1. Ba₂N₄TiZr (P4mm): ML-r2SCAN m_h* 0.79 m_0
2. GaC₄N₂H₄I₃ (P1̄): ML-r2SCAN+rVV10 m_h* 2.90 m_0
3. CsGe (P4̄3n): ML-r2SCAN m_h* 2.70 m_0
4. O₁₉TcTi₇Y₂ (P1̄): ML-r2SCAN m_h* 16.4 m_0
5. Cl₆GeNaRb (P312): ML-r2SCAN+rVV10 m_h* 15.5 m_0
6. Mo₄O₁₂Zn (P2₁): ML-r2SCAN+U m_h* 2.28 m_0
7. Cu₇Fe₁₀MnO₂₄ (C2/m): ML-r2SCAN m_h* 3.5 m_0
8. AsCaPZn₂ (P2₁/m): ML-r2SCAN m_h* 0.36 m_0
9. CO₇Sb₆Sr₁₂Th (R32): ML-r2SCAN+rVV10 m_h* 0.91 m_0
10. wurtzite-derived MoN₄Zn₃: ML-r2SCAN m_h* 1.46 m_0
11. K₂Sc₂Te₆Zr (C2/m): ML-r2SCAN+rVV10 m_h* 0.35 m_0
12. SSeSn (P6₃mc): ML-r2SCAN+rVV10 m_h* 0.97 m_0
13. Cs₂Cu₂Rb₂Re₃SSe₇ (Amm2): ML-r2SCAN+rVV10 m_h* 3.6 m_0
14. ordered Ge₀.₅Sn₀.₅S (C2/c): ML-r2SCAN+rVV10 m_h* 0.48 m_0
15. Ba₂MgO₁₁PtSe₂ (P1̄): ML-r2SCAN m_h* 6.7 m_0
16. BeRb₂S₅Sc₂ (C2): ML-r2SCAN+rVV10 m_h* 0.93 m_0